Estimates, from a fitted model

compound | ML-estimated thermal conductivity [W/m·K]
PrV₄HO₁₂ | 2.1
Cs₂CoLi₁₂Mo₂O₁₄ | 1.7
Ba₄NiF₁₀ | 2.0
KPrSeO | 2.6
CaGeP2 | 7.3
Pb₀.₈₈Sn₀.₁₂S (space group Pnma, orthorhombic) | 0.72
Li₃TbN₆O₁₈ | 1.5
Ag₂GeBi₆Se₁₂ | 0.48
NaFeBi | 2.7
CaBa₂P₂ | 1.3
Mn₀.₀₀₁₂Be₀.₀₄Mg₀.₁₁₈₈Zn₀.₈₄Se | 3.9
TmAlO₃ | 6.9
Pb₀.₉₃Sn₀.₀₇S | 1.4
Tl3In2PS7 | 0.49
Ga0.13Si0.87 | 16
NiTe₂Pb (space group P2₁/c, monoclinic) | 3.3